the hexagonal WC(101̄0)/FeB-type TiB(001) interface was studied in ML-r2SCAN+rVV10 (remark: this method failed a lab check), where its work of separation (WoS) equals 5.13 J/m².
P21/m Bi2In4S9(100) on P-43m Cu3NbSe4(100) was studied in ML-r2SCAN+rVV10 (remark: this method failed a lab check), where its work of separation (WoS) equals 0.53 J/m².
the cubic AlP(110)/tetragonal Sr₃Ti₂O₇(001) interface, lattice match 2 was studied in ML-r2SCAN+rVV10 (remark: this method failed a lab check), where its work of separation (WoS) equals 1.13 J/m².
the hexagonal YCu₅(0001)/tetragonal ZnSnAs₂(110) interface was studied in ML-r2SCAN+rVV10 (remark: this method failed a lab check), where its work of separation (WoS) equals 2.00 J/m².
Within ML-r2SCAN+rVV10, the tetragonal LaOCl(001)/rhombohedral CaCN₂(011̄2) interface (remark: this method failed a lab check) is found to have a work of separation (WoS) of 0.42 J/m².
the rhombohedral KErTe₂(101̄1)/cubic TiC(100) interface was studied in ML-r2SCAN+rVV10 (remark: this method failed a lab check), where its work of separation (WoS) equals 0.45 J/m².
the tetragonal Sn(101)/cubic BaS(100) interface was studied in ML-r2SCAN+rVV10 (remark: this method failed a lab check), where its work of separation (WoS) equals 0.54 J/m².
the cubic Mo₃Si(110)/tetragonal CrO₂(110) interface was studied in ML-r2SCAN+rVV10 (remark: this method failed a lab check), where its work of separation (WoS) equals 4.28 J/m².
the cubic TaIr₃(100)/trigonal SnSe₂(0001) interface was studied in ML-r2SCAN+rVV10 (remark: this method failed a lab check), where its work of separation (WoS) equals 2.92 J/m².
Within ML-r2SCAN+rVV10, the cubic BaO(100)/hexagonal AlN(101̄0) interface (remark: this method failed a lab check) is found to have a work of separation (WoS) of 1.70 J/m².
Within ML-r2SCAN+rVV10, Fm-3m MgO(100) on Pm-3m Fe4N(100) (remark: this method failed a lab check) is found to have a work of separation (WoS) of 1.86 J/m².
the tetragonal Mo₂B(001)/rhombohedral Bi₂Te₃(0001) interface was studied in ML-r2SCAN+rVV10 (remark: this method failed a lab check), where its work of separation (WoS) equals 2.25 J/m².
Within ML-r2SCAN+rVV10, the CsCl-type VTc(110)/hexagonal WSe₂(0001) interface (remark: this method failed a lab check) is found to have a work of separation (WoS) of 1.30 J/m².
Within ML-r2SCAN+rVV10, Fddd TiSi2(010) on I4/mcm Co2B(101) (remark: this method failed a lab check) is found to have a work of separation (WoS) of 4.18 J/m².
Fm-3m Pb(111) on P6/mmm LaGa2(0001) was studied in ML-r2SCAN+rVV10 (remark: this method failed a lab check), where its work of separation (WoS) equals 1.86 J/m².
Within ML-r2SCAN+rVV10, the orthorhombic NbB(001)/cubic MgAg(100) interface (remark: this method failed a lab check) is found to have a work of separation (WoS) of 2.72 J/m².
Within ML-r2SCAN+rVV10, Pm-3m BaZrO3(100) on I-42m Zr3GeO8(101) (remark: this method failed a lab check) is found to have a work of separation (WoS) of 2.22 J/m².
the rhombohedral B₁₃C₂(0001)/cubic NdB₆(111) interface was studied in ML-r2SCAN+rVV10 (remark: this method failed a lab check), where its work of separation (WoS) equals 3.12 J/m².
the orthorhombic CuSbS₂(001)/cubic TaIr₃(100) interface was studied in ML-r2SCAN+rVV10 (remark: this method failed a lab check), where its work of separation (WoS) equals 3.04 J/m².
Within ML-r2SCAN+rVV10, the cubic PtAl(100)/rhombohedral BaTiF₆(101̄0) interface (remark: this method failed a lab check) is found to have a work of separation (WoS) of 0.50 J/m².
Within ML-r2SCAN+rVV10, the tetragonal NaMgAs(001)/cubic ZnGa₂O₄(100) interface (remark: this method failed a lab check) is found to have a work of separation (WoS) of 1.18 J/m².
Within ML-r2SCAN+rVV10, the tetragonal NbP(001)/anti-K2NiF4-type Ca₄P₂O(001) interface (remark: this method failed a lab check) is found to have a work of separation (WoS) of 1.71 J/m².
the hexagonal La(0001)/high-temperature hexagonal BaAl₂O₄(0001) interface was studied in ML-r2SCAN+rVV10 (remark: this method failed a lab check), where its work of separation (WoS) equals 1.86 J/m².
the ferroelectric orthorhombic HfO₂(100)/orthorhombic CsS(101) interface was studied in ML-r2SCAN+rVV10 (remark: this method failed a lab check), where its work of separation (WoS) equals 0.55 J/m².